About these data: all values are estimated by a machine-learned model of the named method and are neither calculated nor measured. Some random noise has been added.

Using ML-r2SCAN, we find that the separation energy per unit area (after relaxation, impurity kept on the side that minimizes the energy) for La2O3(0001) (A-type sesquioxide structure) covered first with B impurities at 5.3e14 cm⁻² and then with Pt(111) (remark: not checked against measurements) is about 1.6 J/m².
According to ML-HSE06, the pairwise binding energy for the nearest-neighbour configuration of substitutional Cr on the Ge site and the Ta_i defect in SiGe (remark: all defects neutral) equals 2.4 eV.
What does ML-r2SCAN+rVV10 give for the relaxed work of separation of the Mo(110)/ScPO4(100) (zircon structure) stack with Cl at 0.91 monolayer coverage between the layers (remark: this method failed a lab check: a work of adhesion's change between two substrates)? 0.9 J/m².
The short answer is that the ML-HSE06 binding energy of the added interstitial for vanadium at an interstitial site trapped by a vacancy decorated with three Bi on adjacent substitutional sites in Si (Fd-3m) (remark: all defects neutral) is 1.7 eV.
The ML-r2SCAN+rVV10 value of the work of separation after relaxation for the Os(0001)/C-ended WC(0001) (tungsten carbide structure) interface after the addition of a sheet density of 4.6e14 C atoms per cm² (remark: this method has passed no lab check, and failed one on pairs that react) is 4.0 J/m².
The ML-HSE06 data give the pairwise binding energy for substitutional Hf on the Ga site as a nearest neighbour of the Hf_i defect in InGaAs2 (remark: all defects neutral) as 0.40 eV.
Next is the nearest-neighbour configuration of the Li-on-Ge substitution and an extra Nb atom between lattice sites in SiGe, ordered as zinc blende (the real alloy is random), where ML-HSE06 puts the neutral-pair binding energy (positive when the pair is more stable than its separate neutral parts) at about 2.53 eV.
Next is the interface between Au(111) and lithium niobate-type LiNbO3(11-20) containing 4.9e14 Cl atoms per square centimetre (remark: this method failed a lab check: a work of adhesion's change between two substrates), where ML-r2SCAN+rVV10 puts the interfacial work of separation (both surfaces relaxed, impurity retained by the one that binds it more strongly) at 0.5 J/m².
System: O substituting for S paired with Ni at a site normally held by Zn at nearest-neighbour distance in zinc-blende ZnS; functional: ML-HSE06; pair dissociation energy (energy needed to split the neutral pair into isolated neutral defects): about 0.5 eV.
The short answer is that the ML-r2SCAN relaxed separation work (lower of the values for leaving the impurity on the film or on the substrate) for the Pd(111)/PdCoO2(01-12) (delafossite structure) stack with C at a dose of 1.3e15 cm^-2 between the layers (remark: not checked against measurements) is 1.6 J/m2.
This section concerns a vacancy decorated with three Ga and one Al on adjacent substitutional sites in silicon (remark: all defects neutral), whose total binding energy in ML-HSE06 is about 5.00 eV.
According to ML-r2SCAN, the relaxed adhesion energy (work per area to split the interface, minimized over which surface keeps the impurity) for Cd(0001) in contact with B-ended AlB2(0001) (aluminium diboride structure) across an interface containing S at 9.2 atoms per nm² (remark: not checked against measurements) equals about 0.2 J/m².
Question: For Bi substituting for O with one Pt atom in an interstitial position as its nearest neighbour in crystalline InGaZnO4, with Ga and Zn ordered in rows, what is the neutral-pair binding energy in ML-HSE06? Answer: 2.3 eV.
Method: ML-r2SCAN; property: bulk-to-interface transfer energy (dopant energy at the best interface site minus that in the semiconductor); structure: an interface between Y3Si5 and SiGe(110) containing a single Cl interstitial (remark: an idealized interface); value: -4.1 eV.
